Values estimated by a neural network for materials that may not exist (not first-principles results):

When TlBa₂YF₈ (I4̄m2, #119) is calculated with ML-HSE06 hybrid DFT, the predicted E_gap is 6.13 eV.
We ran ML-G0W0 with spin-orbit coupling on Zn₃O₂Se (Cc, #9) and found that its predicted E_gap is 2.10 eV.
When Ba₃Ca₄Gd₃Bi₃NiSe₁₂ (R3, #146) is calculated with ML-HSE06 hybrid DFT, the predicted E_gap is 0.97 eV.
We ran ML-DD-r2SCANH with spin-orbit coupling on Rb₄PoO₄ (P1̄, #2) and found that its predicted E_gap is 4.87 eV.
We ran ML-HSE06 hybrid DFT on K2ZrV2O8 (P-3) and found that its predicted E_gap is 4.96 eV.
When SrIrPdP2 (P4/nmm) is calculated with ML-HSE06 hybrid DFT, the predicted E_gap is 0.00 eV.
When V₂TeO₈ (Cmmm, #65) is calculated with ML-HSE06 hybrid DFT, the predicted E_gap is 1.78 eV.
When AgNiPO₄ (Fdd2, #43) is calculated with ML-HSE06 hybrid DFT, the predicted E_gap is 3.65 eV.
When CeSeI (Pbca, #61) is calculated with ML-HSE06 hybrid DFT, the predicted E_gap is 3.03 eV.
We ran ML-HSE06 hybrid DFT on Na₇Er₇PbF₃₀ (Cc, #9) (remark: 4f levels left out) and found that its predicted E_gap is 7.52 eV.
When Ag₂Al₃AsTe₄ (Pm, #6) is calculated with ML-HSE06 hybrid DFT, the predicted E_gap is 1.32 eV.
We ran ML-HSE06 hybrid DFT on B16TaMo15O48 (P-1) and found that its predicted E_gap is 1.92 eV.
When Ti₂ZrO₆ (P4₂/nmc, #137) is calculated with ML-HSE06 hybrid DFT, the predicted E_gap is 3.90 eV.
We ran ML-HSE06 hybrid DFT on Ba₆V₃O (Cmc2₁, #36) and found that its predicted E_gap is 0.00 eV.
We ran ML-HSE06 hybrid DFT on BaP₆N₁₂H₄ (P4/mnc, #128) and found that its predicted E_gap is 5.80 eV.
When Cu₂HfI₆ (P1̄, #2) is calculated with ML-HSE06 hybrid DFT, the predicted E_gap is 2.30 eV.
When C₁₂H₉Cl₃N₂Zn (P1̄, #2) is calculated with ML-HSE06 hybrid DFT, the predicted E_gap is 3.41 eV.
When Ca2MgTeO6 (P213) is calculated with ML-G0W0 with spin-orbit coupling, the predicted E_gap is 6.08 eV.
We ran ML-HSE06 hybrid DFT on La₂BN₃ (Pmmn, #59) and found that its predicted E_gap is 1.20 eV.
We ran ML-HSE06 hybrid DFT on Ni3(SO4)2(TeO4) (Cmcm) and found that its predicted E_gap is 4.82 eV.
When Sc₄GeS₃ (I4/mmm, #139) is calculated with ML-HSE06 hybrid DFT, the predicted E_gap is 0.00 eV.
When Ba₂ZnSe₂F₂ (P4̄m2, #115) is calculated with ML-HSE06 hybrid DFT, the predicted E_gap is 2.91 eV.
When TlCoIrF₆ (C2, #5) is calculated with ML-HSE06 hybrid DFT, the predicted E_gap is 3.97 eV.
We ran ML-HSE06 hybrid DFT on Cs₃Ta₂PS₁₁ (P2₁/c, #14) and found that its predicted E_gap is 2.88 eV.
We ran ML-HSE06 hybrid DFT on SrMgNiN₂ (C2/m, #12) and found that its predicted E_gap is 1.82 eV.
When N₆H₄Se₄ (P2₁/c, #14) is calculated with ML-HSE06 hybrid DFT, the predicted E_gap is 2.04 eV.
We ran ML-HSE06 hybrid DFT on CsScCl₄ (Pmma, #51) and found that its predicted E_gap is 4.96 eV.
We ran ML-HSE06 hybrid DFT on LuHCl (R3̄m, #166) and found that its predicted E_gap is 0.04 eV.
We ran ML-HSE06 hybrid DFT on CsScS₂ (P6₃/mmc, #194) and found that its predicted E_gap is 2.69 eV.
We ran ML-HSE06 hybrid DFT on C₃₂H₂₈CuN₄O₈ (P1̄, #2) and found that its predicted E_gap is 3.44 eV.
When NaAlAs₂O₇ (P2₁/c, #14) is calculated with ML-HSE06 hybrid DFT, the predicted E_gap is 5.34 eV.
We ran ML-HSE06 hybrid DFT on AlVTe₄ (P2/m, #10) and found that its predicted E_gap is 0.00 eV.